Estimates, from a fitted model

For each compound: ML-estimated volume per atom [Å³]; ML-estimated highest optical phonon frequency [THz]; ML-estimated polycrystalline shear modulus [GPa]
Sm3Si2O8Br: 14.08, 30.1, 57
AsClF6Se7: 22.1, 16.7, 7.6
CaEr2SrO5: 14.32, 19.7, 69
SiSb2H18C6F4: 11.38, 92.0, 4.6
Hg2WO5: 14.29, 27.8, 27
Sr2V2H4O9: 11.45, 73.0, 27
Ba19Al9N9: 30.7, 13.7, 13
Ga2MoO6: 10.74, 27.0, 90